A fitted model's guesses for possibly hypothetical materials.

Task: estimate the ML model of a dielectric-dependent hybrid + spin-orbit coupling result for the junction between silver antimonate and BaHf0.5Ti0.5O3 on a (001) KNb0.75Sb0.25O3 substrate (remark: this method failed a lab check).
Answer: electron barrier from the first layer into the second 2.71 eV

Task: estimate the ML-r2SCAN meta-GGA result for Ba1 Co1 Sb1 (Fm-3m) (remark: without LO-TO splitting).
Answer: top optical phonon 195 cm-1